Estimates, from a fitted model

# ML-estimated energy gap [eV]; ML-estimated room-temperature thermal conductivity [W/(m K)]; ML-estimated Debye temperature [kelvin]
CsSmCdS3: 3.1, 1.02, 196
Zn0.85Cd0.15Te: 2.1, 3.61, 210
Sb1.86Cr0.14Te3: 0.24, 0.99, 165
CsIn0.75Sc0.25Sn2S6: 2.4, 0.72, 201
La6Co6SiSe6O11: 1.6, 2.20, 303
Lu6Si4O17: 6.9, 4.97, 429
Cd0.89Hg0.11Se: 1.3, 2.06, 177
CaSe9: 1.7, 0.84, 167